Neural-network predictions for known or invented materials (not calculations).

| compound | space group | system | method | remark | result |
|---|---|---|---|---|---|
| NbTlO4 | I4_1/a | - | ML-r²SCANh | without LO-TO splitting | highest zone-center phonon 815 cm-1 |
| NaSbO3/SrSnO3 heterostructure (substrate: SrHf0.25Ti0.75O3(001)) | - | - | an ML model of a dielectric-dependent hybrid with spin–orbit coupling | this method failed a lab check | hole barrier from the first layer into the second -0.02 eV |
| BiReO7C | Iba2 | (010) slab | ML-r²SCAN+rVV10 | - | ionization potential 8.27 eV |
| Sc4SiTe3 | I4/mmm | - | ML-DFT (r2SCAN) | - | bulk modulus 68 GPa |